These calculated values have been blurred a little, so none is exact.

This section concerns O in W at 700 K, whose lowest site segregation energy ΔE_seg in approximate r2SCAN is about -3.79 eV.
Property: lowest site segregation energy ΔE_seg; system: Na in W at 850 K; approximate r2SCAN value: about -1.75 eV.
System: the Cr impurity in Al at T = 850 K; functional: approximate r2SCAN; lowest site segregation energy ΔE_seg: about -0.3 eV.
Density functional theory with approximate r2SCAN puts the lowest site segregation energy ΔE_seg for the N impurity in Au at T = 650 K at about -0.65 eV.
The lowest site segregation energy ΔE_seg for Pb in Ir at 750 K, according to approximate r2SCAN, is -1.53 eV.
For the Ca impurity in Al at T = 550 K, the lowest site segregation energy ΔE_seg at the approximate r2SCAN level of theory is about -1.63 eV.
We consider the Tl impurity in Ti at T = 600 K, for which the approximate r2SCAN lowest site segregation energy ΔE_seg is -0.38 eV.
For the Ge impurity in Ir at T = 600 K, approximate r2SCAN gives the lowest site segregation energy ΔE_seg as about -1.3 eV.
For reference, the approximate r2SCAN lowest site segregation energy ΔE_seg for Ca in Mo at 550 K is -1.66 eV.
In the approximate r2SCAN description of the As impurity in Au at T = 500 K, the lowest site segregation energy ΔE_seg is about -0.1 eV.
We consider Cl in W at 600 K, for which the approximate r2SCAN lowest site segregation energy ΔE_seg is -3.19 eV.
